Machine-learning estimates for possibly hypothetical materials (not first-principles results):

amorphous Si38O36Al26 oxide by ML-r2SCAN meta-GGA (remark: a learned potential made the glass) => per-atom formation energy -2.96 eV atom⁻¹
double perovskite LiSr2ReO6 in I4/m, tetragonal by ML-r2SCAN meta-GGA (remark: without LO-TO splitting) => highest-frequency Γ mode without LO–TO splitting 838 1/cm
antimony/InAlP2(001) Schottky contact by ML-r2SCAN meta-GGA => interface energy 0.57 J m⁻²
orthorhombic W8CoAl in Cmmm, orthorhombic by ML-r2SCAN meta-GGA => bulk elastic modulus 282 GPa
orthorhombic Zn2Ti2SnO7 in Cmcm, orthorhombic, (010) slab by ML-r2SCAN meta-GGA => surface formation energy 0.57 J m⁻²
monoclinic SrZn3GeN4 in Cm, monoclinic, (010) slab by ML-r2SCAN meta-GGA => surface formation energy 1.41 J m⁻²
InxGa1−xAs (x = 0.5)/ZnSe1−xTex (x = 0.375) heterojunction on a (001) MgS0.9375Te0.0625 substrate by ML-HSE06 + spin-orbit coupling (remark: this method failed a lab check) => VBO (first layer relative to the second layer) 0.47 eV
cubic Sr2LaZn5Ni in Fm-3, cubic, (Zn_Ni + Ni_Zn) defect complex, charge: 0 by ML-r2SCAN meta-GGA => antisite pair formation energy (nearby sites) 0.36 eV
orthorhombic Hf2Zr2NpN6 in Cmcm, orthorhombic, (001) slab by ML-r2SCAN meta-GGA => surface formation energy 1.66 J m⁻²
CsUO3 in Pm-3m, Cs and U on each other's sites, charge: 0 by ML-r2SCAN+U => antisite pair formation energy (nearby sites) 5.27 eV
orthorhombic Sr2Sn in Pnma, orthorhombic, La substitutional on Sr by ML-HSE06 hybrid DFT (remark: further charges may be stable) => trap level Et − Ev (+/0) 0.58 eV
tetragonal Ba4AgIn2 in I4/mmm, tetragonal, (103) slab by ML-r2SCAN meta-GGA => WF 2.38 eV
Au in Fm-3m, dilute Ti solute by ML-r2SCAN meta-GGA => solution energy relative to the elemental solute -1.16 eV
cubic rubidium sulfide (110)/orthorhombic potassium triselenide (010) junction by ML-r2SCAN+rVV10 with HSE06 band edges => VBO (film relative to the substrate) -0.10 eV
tetragonal Ba2SnO4 in P4122, tetragonal, neutral vacant O site, under oxygen-rich conditions by ML-r2SCAN meta-GGA => formation enthalpy 4.52 eV
tetragonal Cu2ZnSnS4 in I-4, tetragonal, Cl substitutional on S by ML-r2SCAN with HSE06 band edges (remark: further charges may be stable) => trap level Et − Ev (0/-) 1.15 eV